compound & symmetry & system & theory & remark & result \\
\hline
junction between β-Ga$_{0.75}$Al$_{1.25}$O$_3$ and β-Ga$_2$O$_3$, strained to β-Al$_{0.5}$In$_{0.25}$Ga$_{1.25}$O$_3$ (−201) & - & - & an ML model of a dielectric-dependent hybrid+SOC & this method failed a lab check & electron barrier from the first layer into the second -1.02 eV \\
Ti$_2$CoRh & I4/mmm & - & ML-r²SCAN & - & estimated band gap 0.00 eV \\
non-crystalline Al$_2$O$_3$-SiO$_2$-Y$_2$O$_3$ (33.3 mol% SiO$_2$ and 6.7 mol% Y$_2$O$_3$, balance Al$_2$O$_3$) & - & - & ML-r2SCAN with HSE06's shift & a learned potential made the glass; this method failed a lab check & estimated Tauc gap 6.05 eV \\
ordered CaHf$_{0.125}$Zr$_{0.875}$O$_3$ & P-1 & (11-1) slab & ML-r²SCAN & - & surface energy 1.32 J/m2 \\